Output of a DFT surrogate for materials that may not exist:

According to ML-hybrid DFT (HSE06), Ga3Ca2TlTe2Se6 (P2/m, #10) has a predicted band gap of 1.12 eV.
At the ML-r2SCAN0 level, Pt24Sr11AlO36 (Pm) shows a formation enthalpy of -1.57 eV per atom.
According to ML-r2SCAN+rVV10, a-Zr17.4Pb12.5B4.9P3O62.2 (remark: a learned potential made the glass) has an E_form of -2.80 eV per atom.
According to ML-r2SCAN+U, Mn7AlO12 (C2/m, #12) has a formation enthalpy of -2.18 eV per atom.
At the ML-DFT (r2SCAN) level, a neutral sulfur vacancy in UO6S (C2/m, #12) (S-rich) shows an E_f of 9.44 eV.
According to ML-r2SCAN with hybrid band edges, BScO3 on 4H-SiC (remark: a learned potential made the glass; this method failed a lab check) has an electron injection barrier of 1.57 eV.
According to ML-r2SCAN+rVV10, In5AgTe8 (C2, #5) has an effective hole mass of 0.58 m₀.
According to ML-DFT (r2SCAN), a-Si14Hf10.9Al10.2O65 (remark: a learned potential made the glass) has a dielectric constant κ (static) of 8.5.
According to ML-r2SCAN with HSE06 band edges, a nitrogen vacancy in Al7LaN8 (Cm, #8) (in the growth that favours it most) (remark: further charges may be stable) has a defect formation energy E^f for a mid-gap Fermi level of 0.94 eV.
At the ML-DFT (r2SCAN) level, the (001) surface of TlLuP2S6 (P21) shows a surface energy of 0.12 J/m^2.
According to ML-G0W0 with spin-orbit coupling, YCa3As3 (P213, #198) has a predicted band gap of 1.85 eV.
At the ML-r2SCAN+rVV10 level, K4Y3NpS8 (R-3m) shows a m_e* of 0.55 m₀.
According to ML-DFT (r2SCAN), MgZr2Ni (P4mm) has a predicted band gap of 0.00 eV.
According to ML-DFT (r2SCAN), MgLiNa3Ge(001) surface (P2/m, #10) has a vacuum work function of 2.45 eV.
At the ML-hybrid DFT (HSE06) level, a gallium antisite on the sodium site in GaCuNa2Te5 (Cmc21, #36) (remark: further charges may be stable) shows a (0/-1) acceptor level above the valence band of 0.92 eV.
According to ML-r2SCAN with hybrid band edges, amorphous Ta0.8Hf0.2O2.4 on monolayer WSe2 (remark: a learned potential made the glass; this method failed a lab check) has an electron injection barrier of 0.42 eV.